The following values are all machine-learning estimates of the named functional's results, rather than calculations or measurements. Some random noise has been added.

Turning to Sb incorporated on the Zn sublattice neighboring H incorporated on the O sublattice in InGaZnO$_4$ (#10, ordered arrangement of the alloy atoms), the estimated hybrid DFT (HSE06) complex binding energy for neutral defects (positive = bound) amounts to 2.40 eV.
Within estimated DFT (r2SCAN), the interfacial segregation energy (energy at the preferred interface site, taking the semiconductor interior as zero) for a single Ga atom replacing Ge sitting between the Ta (bcc) film and the Ge(111) surface (remark: an idealized interface) comes to 0.4 eV.
Based on estimated DFT (r2SCAN), the work of separation after relaxation for an overlayer of Nb(110) on FeB-type HfSi(210) with F at an areal density of 3.8 nm^-2 at the buried interface (remark: not checked against measurements) is estimated at 2.05 J m⁻².
Applied to one Pt atom in an interstitial position bound to the vacancy-centred Be3V cluster in diamond-cubic Ge (Fd-3m), estimated hybrid DFT (HSE06) gives the capture energy (drop in energy on adding one neutral interstitial to the neutral cluster) as about 3.4 eV.
The estimated hybrid DFT (HSE06) number for the Eb (positive = bound) for neutral defects of a defect pair of a fluorine dopant on a silicon site and a manganese interstitial defect (F_Si–Mn_i) in zinc-blende SiGe (compositionally ordered alloy) is about 2.2 eV.
In the estimated r2SCAN+rVV10 description of an overlayer of Ga(010) on Al₂O₃(01-12) (corundum type) with O at 1.71 monolayer coverage at the buried interface (remark: this method failed a lab check: a work of adhesion's change between two substrates), the interfacial work of separation (both surfaces relaxed, impurity retained by the one that binds it more strongly) is 2.4 J m⁻².
Applied to the Zn_i–Ti_i center in molybdenite (molybdenum disulfide) (P63/mmc), estimated hybrid DFT (HSE06) gives the binding energy of the complex (neutral defects, positive means attraction) as about 0.50 eV.
